Compound & Symmetry & Functional & Result \\
\hline
LaGe on β-Ga2O3(001) & - & ML-r2SCAN meta-GGA & interface energy per unit area -3.02 J m⁻² \\
tetragonal Mo2W5V4 & I4mm & ML-r2SCAN meta-GGA & plasma frequency 6.17 eV \\